Output of a DFT surrogate for materials that may not exist (not first-principles results).

formula; theory; remark; rigid work of separation [J/m²]
a-Al2O3–CaMn interface; ML-r2SCAN meta-GGA; a learned potential made the glass; 2.49
a-ZrO2–Pt3Ag interface; ML-r2SCAN meta-GGA; a learned potential made the glass; 1.21
a-ZrO2–TiSi3 interface; ML-r2SCAN meta-GGA; a learned potential made the glass; 1.84
a-HfO2–IrMo interface, with 2 interfacial O atoms per nm²; ML-r2SCAN meta-GGA; a learned potential made the glass; 2.98
crystalline Ta3Sb on amorphous ZrO2 with 2 O/nm² between them; ML-r2SCAN meta-GGA; a learned potential made the glass; 3.08
crystalline NbVN2 on amorphous HfSiO4 with 2 O/nm² between them; ML-r2SCAN meta-GGA; a learned potential made the glass; 2.06
a-HfO2–crystalline MgZrC2 interface, with 4.5 interfacial O atoms per nm²; ML-r2SCAN meta-GGA; a learned potential made the glass; 3.42
a-HfO2–crystalline PtZnN2 interface; ML-r2SCAN meta-GGA; a learned potential made the glass; 1.94
a-Al2O3–Mo3Si interface; ML-r2SCAN meta-GGA; a learned potential made the glass; 1.62
a-Al2O3–NbSn interface; ML-r2SCAN meta-GGA; a learned potential made the glass; 0.45
a-Al2O3–In3Hf interface; ML-r2SCAN meta-GGA; a learned potential made the glass; 0.63
Tl3W on amorphous ZrO2; ML-r2SCAN meta-GGA; a learned potential made the glass; 0.44
a-HfO2–largely disordered BeLa interface, with 4.5 interfacial O atoms per nm²; ML-r2SCAN meta-GGA; a learned potential made the glass; 3.43
a-HfO2–crystalline Sc3ZrN4 interface, with 2 interfacial O atoms per nm²; ML-r2SCAN meta-GGA; a learned potential made the glass; 4.08
Lu3Re on amorphous ZrO2; ML-r2SCAN meta-GGA; a learned potential made the glass; 4.33
a-ZrO2–CaNi interface, with 4.5 interfacial O atoms per nm²; ML-r2SCAN meta-GGA; a learned potential made the glass; 3.17
a-HfO2–crystalline Mo3ScN4 interface; ML-r2SCAN meta-GGA; a learned potential made the glass; 2.17
a-ZrO2–crystalline W3Sc interface, with 7 interfacial O atoms per nm²; ML-r2SCAN meta-GGA; a learned potential made the glass; 3.66
a-HfO2–Pt3Mo interface, with 7 interfacial O atoms per nm²; ML-r2SCAN meta-GGA; a learned potential made the glass; 2.76
a-HfO2–BaMn interface; ML-r2SCAN meta-GGA; a learned potential made the glass; 2.31
a-SiO2–Pb3Os interface; ML-r2SCAN meta-GGA; a learned potential made the glass; 0.05
largely disordered AgOs on amorphous Al2O3; ML-r2SCAN meta-GGA; a learned potential made the glass; 0.93
largely disordered Tl3Ti on amorphous Al2O3 with 7 O/nm² between them; ML-r2SCAN meta-GGA; a learned potential made the glass; 2.43
MnBe on amorphous HfO2; ML-r2SCAN meta-GGA; a learned potential made the glass; 3.06
a-HfO2–crystalline Pd3V interface; ML-r2SCAN meta-GGA; a learned potential made the glass; 2.21
a-HfSiO4–Ti3Ta interface; ML-r2SCAN meta-GGA; a learned potential made the glass; 3.16
a-Al2O3–GaMn interface; ML-r2SCAN meta-GGA; a learned potential made the glass; 0.58
a-Al2O3–crystalline TaAlN2 interface; ML-r2SCAN meta-GGA; a learned potential made the glass; 2.26
a-Al2O3–PtNb interface; ML-r2SCAN meta-GGA; a learned potential made the glass; 2.32
a-HfO2–crystalline Pb3La interface, with 2 interfacial O atoms per nm²; ML-r2SCAN meta-GGA; a learned potential made the glass; 2.60
a-SiO2–crystalline Hf3MoC4 interface; ML-r2SCAN meta-GGA; a learned potential made the glass; 1.07
a-HfSiO4–crystalline Ti interface, with 2 interfacial O atoms per nm²; ML-r2SCAN meta-GGA; a learned potential made the glass; 3.20